At the ML-HSE06 level, Mn₂BrTe₃ [Pc, #7] shows a predicted band gap of 0.00 eV.

According to ML-HSE06, MoSiO₅ [P2₁/c, #14] has a predicted band gap of 3.60 eV.

According to ML-HSE06, Co₂MgO₄ [Cmc2₁, #36] has a predicted band gap of 3.34 eV.

According to ML-GW (G₀W₀@r2SCAN), GeSeS [C2/m, #12] has a predicted band gap of 2.38 eV.

According to ML-HSE06, Sr3ScInSb4 [C2] has a predicted band gap of 1.08 eV.

At the ML-HSE06 level, WSi₂N₄ [Pca2₁, #29] shows a predicted band gap of 2.55 eV.

At the ML-DD-RSH-CAM with spin-orbit coupling level, CaSr₃I₈ [C2, #5] shows a predicted band gap of 5.85 eV.

According to ML-HSE06, YScSe2 [R3m] has a predicted band gap of 0.00 eV.

At the ML-GW (G₀W₀@r2SCAN) level, ScInSn2B2S8 [P21] shows a predicted band gap of 2.84 eV.

According to ML-HSE06, BiSn₄In [C2/m, #12] has a predicted band gap of 0.00 eV.

According to ML-HSE06, PbBi₄Mg₂S₁₁ [R3̄, #148] has a predicted band gap of 0.44 eV.

At the ML-HSE06 level, SrPbNd2In2O8 [P21] (remark: 4f levels left out) shows a predicted band gap of 3.77 eV.

At the ML-HSE06 level, AgAuB2Se4 [P2/m] shows a predicted band gap of 1.16 eV.

At the ML-HSE06 level, ScFeSe₃ [P2₁/m, #11] shows a predicted band gap of 1.18 eV.

At the ML-HSE06 level, Fe₆Ba₄O₁₃ [Iba2, #45] shows a predicted band gap of 2.89 eV.

At the ML-HSE06 level, IrMgO₃ [Ibca, #73] shows a predicted band gap of 0.46 eV.